amorphous Si22.5B10.5Hf2.1O64.9 by ML-r²SCAN (remark: a learned potential made the glass) -> static dielectric constant 4.11
ordered Sr4.5Ca1.5Bi3P (No. 123) by ML-r2SCAN+rVV10 -> shear modulus 22.7 GPa
RuAl (110)/Li3PO4 (010) interface by ML-r2SCAN+rVV10 (remark: this method failed a lab check) -> work of separation 0.64 J/m²
CuMg2SO6 (No. 14), neutral sulfur monovacancy, S-rich conditions by ML-r²SCAN -> formation energy 9.24 eV
HfGa4Al (No. 11) by ML-r²SCAN -> shear modulus 45.3 GPa
SrZn2S3 (No. 43), sulfur self-interstitial, Δμ at the growth limit of lowest defect ΔHf by ML-r2SCAN with HSE06 band edges (remark: further charges may be stable) -> formation energy with Fermi level in mid gap 1.06 eV
NaTl2VCl6 (No. 12) by ML-HSE06 -> predicted band gap 2.88 eV
amorphous Nb84P13Al3 oxide by ML-r2SCAN+rVV10 (remark: a learned potential made the glass) -> density 3.87 g/cm³
monoclinic Ga2O3 (100)/CaS (100) by ML-r2SCAN+rVV10 (remark: this method failed a lab check) -> work of separation 0.60 J/m²
BaSrCa4 (No. 216) by ML-r²SCAN -> bulk modulus 14.2 GPa
Ge3Sb2 (Immm) by ML-r2SCAN+rVV10 -> plasma frequency 7.10 eV
CoRh3 (No. 221), (110) face by an ML model of the study of adsorption in HSE06+D4 (starting from r2SCAN's structures) -> adsorption energy of CO by HSE06+D4 -2.23 eV
Pnma SrGd2O4(100) on Fd-3m Bi2Sn2O7(110) by ML-r2SCAN+rVV10 with HSE06 band edges (remark: 4f levels left out) -> valence offset (film less substrate) 0.48 eV
Ti5Te4 (100)/RbLaSe2 (10-14) by ML-r2SCAN+rVV10 (remark: this method failed a lab check) -> work of separation 0.29 J/m²
Cu3Au (111)–1L MoSSe (S side down) interface by ML-r2SCAN+rVV10 -> unrelaxed work of separation 0.85 J/m²
Fd-3m MgSc2S4(110) on Fd-3m Si(111), fit 2 by ML-r2SCAN+rVV10 with HSE06 band edges -> valence offset (film less substrate) -1.76 eV